AlGaAs (81.25% Al)/InGaAs (31.25% In) (substrate: In0.625Al0.375As(001)); ML-HSE06+SOC (remark: this method failed a lab check); electron barrier from the first layer into the second -0.66 eV
4H-SiC covered by B0.6La0.4O0.91N0.39; ML-r2SCAN with hybrid band edges (remark: a learned potential made the glass; this method failed a lab check); electron barrier 1.17 eV
ThZr5C2N4 [Cmce, No. 64]; ML-HSE06; predicted band gap 0.00 eV
(10-10)-oriented NiPt2O6 surface [P-31m, No. 162]; ML-r²SCAN; work function 6.43 eV
PbTiO3/BaTiO3 on PbSn0.5Ti0.5O3(001); an ML model of a dielectric-dependent hybrid+SOC (remark: this method failed a lab check); hole barrier from the first layer into the second 0.82 eV
(NH4)2SO3·H2O [P21/c]; ML-r2SCAN+rVV10; electron effective mass 0.62 m_e
CoThN [P4_2/mmc, No. 131], neutral vacant cobalt site (VCo), Co-rich regime; ML-r²SCAN; formation energy 0.82 eV
HgCd4Te5 [C2/c]; ML-r2SCAN+rVV10; predicted band gap 0.79 eV
amorphous Sb10Ga9S81; ML-HSE06 (remark: a learned potential made the glass); predicted gap without tail states 2.10 eV
(010)-oriented Ca4Cu3Al surface [Pm, No. 6]; ML-r²SCAN; surface energy 0.74 J/m2
NaW3O8 [C2/m, No. 12]; ML-r2SCAN+U; electron effective mass 0.90 m_e
(031)-oriented MgTa8MoSi2 surface [Cccm, No. 66]; ML-r²SCAN; work function 3.88 eV
SiH glass (2.050 g/cm3); ML-r²SCAN (remark: a learned potential made the glass); static dielectric constant 10.7
RbBeF3 [P212121]; ML-r²SCAN; hole mass 21.3 m_e
BiAcAlTe3 [R-3m, No. 166]; ML-r2SCAN+D4; shear modulus 9.1 GPa
monolayer α-In2Se3 (octahedral In down) on Ti(11-20); ML-r2SCAN+rVV10 with HSE06 band edges (remark: this method failed a lab check); electron barrier 0.04 eV